Neural-network predictions (not first-principles results)

formula & symmetry & system & functional & remark & result \\
\hline
1L-α-In2Se3 (octahedral In down) supported on As(01-12) & - & - & ML-r2SCAN+rVV10 & - & rigid work of separation 0.35 J/m2 \\
LaI3O9 & Pnma & I on La's site, in the growth that favours it most & ML-r2SCAN with HSE06 band edges & further charges may be stable & formation energy ΔE_f with the Fermi level at the center of the bandgap 1.23 eV \\
orthorhombic perovskite gadolinium orthogallate & - & Gd vacancy hopping, ion charge: 3, path: the easiest & ML-HSE06 on a learned potential's paths & - & migration energy barrier 3.74 eV \\
FePS & #14 & N_S center, Δμ at the growth limit of lowest defect ΔH_f & ML-r2SCAN with HSE06 band edges & further charges may be stable & formation energy ΔE_f with the Fermi level at the center of the bandgap 2.77 eV \\
Co(0001) on WSi2(110) (molybdenum disilicide structure) & - & - & ML-r2SCAN+rVV10 & this method failed a lab check & work of separation 4.39 J/m2 \\
Cd3Ti on amorphous Al2O3 & - & - & ML-r2SCAN & a learned potential made the glass & unrelaxed work of adhesion 0.98 J/m2 \\
Y2Hf2O5Se2 & I4/mmm & Zr on Y's site & ML-r2SCAN with HSE06 band edges & further charges may be stable & trap level E_t − E_v (0/1-) 2.97 eV \\
Dy3Pd2In3 & #189 & - & ML-PBEsol + spin-orbit coupling & - & resistivity ρ at 300 K 37.3 micro-ohm cm \\
NaLa5Ti5V8P3 & #129 & - & ML-r2SCAN & - & bulk modulus 58 GPa \\
Mn3Se2Cl2 & I213 & N on Se's site & ML-r2SCAN+rVV10 with HSE06 band edges & further charges may be stable & trap level E_t − E_v (0/1-) 0.65 eV \\
α-chromium & - & single titanium impurity atom & ML-r2SCAN & - & solution energy relative to the elemental solute 0.39 eV \\
non-crystalline 59.8Ga2O3·27.1Al2O3·13.1TiO2 & - & - & ML-r2SCAN+rVV10 & a learned potential made the glass & elastic modulus 125 GPa \\
P21/m ZrS3(001) on P63mc CdBr2(0001) [4H polytype] & - & - & ML-r2SCAN+rVV10 with HSE06 band edges & - & valence band offset (ZrS3 relative to CdBr2) 1.23 eV \\
ZrMn2Zn & #225 & - & ML-r2SCAN & - & estimated band-gap energy 0.00 eV \\
BeCd2SeS2 & #36 & Be_Cd center, Δμ at the growth limit of lowest defect ΔH_f & ML-r2SCAN+rVV10 with HSE06 band edges & further charges may be stable & formation energy ΔE_f with the Fermi level at the center of the bandgap 0.27 eV \\
MoNCl in bilayer form & - & - & ML-r2SCAN+rVV10 & this method failed a lab check & work of separation 0.287 J/m2 \\